Compound; Space group; Theory; Result
cubic Zr3Ti8Be3CoNi4; Fm-3m; ML-DFT-r2SCAN; compression modulus 138 GPa
hexagonal La2ZnTe4; P6_3mc; ML-DFT-r2SCAN; heat of formation -1.41 eV atom⁻¹